Machine-learning estimates, not calculations

Compound & Theory & Remark & Result \\
\hline
face-centered cubic Rh (111) grown on orthorhombic RuB₂ (100) & estimated r2SCAN+rVV10 & - & work of separation (WoS) 4.65 J/m^2 \\
cubic CdTe (110) grown on orthorhombic Sc₂Te₃ (001) & estimated r2SCAN+rVV10 & - & work of separation (WoS) 0.36 J/m^2 \\
hexagonal Hf (101̄0) grown on monoclinic Ba₃P₁₄ (010) & estimated r2SCAN+rVV10 & this method failed a lab check: work of separation & work of separation (WoS) 3.38 J/m^2 \\
full-Heusler Co₂FeAl (111) grown on orthorhombic Ba₂ZnSb₂ (110) & estimated r2SCAN+rVV10 & this method failed a lab check: work of separation & work of separation (WoS) 1.76 J/m^2 \\
hexagonal YB₂ (101̄0) grown on B2 NdHg (100) & estimated r2SCAN+rVV10 & - & work of separation (WoS) 3.9 J/m^2 \\
hexagonal TaB₂ (101̄1) grown on tetragonal AgYTe₂ (100) & estimated r2SCAN+rVV10 & this method failed a lab check: work of separation & work of separation (WoS) 1.1 J/m^2 \\
Re (0001) coating on YF₃ (111) & estimated r2SCAN+rVV10 & this method failed a lab check: a work of adhesion's change between two substrates & interfacial cleavage energy 0.66 J/m^2 \\
C2/m AlNbO4(110) on P-4m2 HgCdTe2(100) [zincblende (110)] & estimated r2SCAN+rVV10 & - & work of separation (WoS) 0.38 J/m^2 \\
hcp Er (0001) grown on cubic ScAuSn (110) & estimated r2SCAN+rVV10 & this method failed a lab check: work of separation & work of separation (WoS) 2.79 J/m^2 \\
body-centered cubic K (110) grown on monoclinic ScTaO₄ (110) & estimated r2SCAN+rVV10 & this method failed a lab check: work of separation & work of separation (WoS) 0.69 J/m^2 \\
hexagonal Zr (101̄0) grown on cubic Ag₂O (100) & estimated r2SCAN+rVV10 & this method failed a lab check: work of separation & work of separation (WoS) 5.74 J/m^2 \\
tetragonal TiGa₃ (101) grown on cubic NaCl (100) & estimated r2SCAN+rVV10 & this method failed a lab check: work of separation & work of separation (WoS) 0.34 J/m^2 \\